# ML estimates for materials that may not exist

We ran ML-HSE06 on C10H12N6O2 in P21/c and found that its predicted bandgap energy is 3.9 eV. When RbLiAl8V2O18 in P-3m1 is calculated with ML-HSE06, the predicted bandgap energy is 4.5 eV. When HgCd4Te5 in I-4m2 is calculated with ML-HSE06, the predicted bandgap energy is 1.1 eV. When NaP3O5N4H in P21/c is calculated with ML-HSE06, the predicted bandgap energy is 6.2 eV.